According to ML-r2SCAN meta-GGA, intermetallic Zn7Mg (space group I4/mmm) has an absorption cross section per unit volume of a small sphere in water from 700 to 1350 nm of 0.480 μm²/μm³.

At the ML-r2SCAN meta-GGA level, intermetallic YEr2Ir2Au (space group Cm) shows an absorption cross section per unit volume of a small sphere in water from 700 to 1350 nm of 5.51 μm²/μm³.

At the ML-r2SCAN meta-GGA level, Ga3Ge9NiSn4Y3 (space group P4mm) shows an absorption cross section per unit volume of a small sphere in water from 700 to 1350 nm of 2.83 μm²/μm³.

At the ML-r2SCAN meta-GGA level, intermetallic Ga11In3 (space group Immm) shows an absorption cross section per unit volume of a small sphere in water from 700 to 1350 nm of 1.03 μm²/μm³.

According to ML-r2SCAN meta-GGA, intermetallic CaPt2ZnAl (space group I-4m2) has an absorption cross section per unit volume of a small sphere in water from 700 to 1350 nm of 5.35 μm²/μm³.

According to ML-r2SCAN meta-GGA, intermetallic ScCu3Zn2 (space group P6/mmm) has an absorption cross section per unit volume of a small sphere in water from 700 to 1350 nm of 3.41 μm²/μm³.

At the ML-r²SCAN+rVV10 level, HfAg6Te14Pd3 (space group P-4m2) shows an absorption cross section per unit volume of a small sphere in water from 700 to 1350 nm of 6.07 μm²/μm³.

At the ML-r2SCAN meta-GGA level, Ca4CuAgC2 (calcium copper silver carbide) (space group Amm2) shows an absorption cross section per unit volume of a small sphere in water from 700 to 1350 nm of 6.82 μm²/μm³.

At the ML-r2SCAN meta-GGA level, GeNY2 (space group Cmcm) shows an absorption cross section per unit volume of a small sphere in water from 700 to 1350 nm of 7.83 μm²/μm³.

According to ML-r2SCAN meta-GGA, GeZn3 (space group Pmmn) has an absorption cross section per unit volume of a small sphere in water from 700 to 1350 nm of 2.82 μm²/μm³.

At the ML-r2SCAN meta-GGA level, intermetallic MoCr2Ga (space group Ama2) shows an absorption cross section per unit volume of a small sphere in water from 700 to 1350 nm of 3.75 μm²/μm³.

According to ML-r2SCAN meta-GGA, Y3Al3Pd2Ag (space group P-62m) has an absorption cross section per unit volume of a small sphere in water from 700 to 1350 nm of 5.46 μm²/μm³.

At the ML-r2SCAN meta-GGA level, intermetallic Ca3AgIn (space group Cmcm) shows an absorption cross section per unit volume of a small sphere in water from 700 to 1350 nm of 5.00 μm²/μm³.

According to ML-r2SCAN meta-GGA, intermetallic Y20MnAl3Cu8 (space group I4/mcm) has an absorption cross section per unit volume of a small sphere in water from 700 to 1350 nm of 5.70 μm²/μm³.

At the ML-r2SCAN meta-GGA level, Ba4Zr3Ga3Mo8Au2 (space group P-4m2) shows an absorption cross section per unit volume of a small sphere in water from 700 to 1350 nm of 4.33 μm²/μm³.

According to ML-r2SCAN meta-GGA, SrYMo2Pt12 (space group P4/mmm) has an absorption cross section per unit volume of a small sphere in water from 700 to 1350 nm of 2.97 μm²/μm³.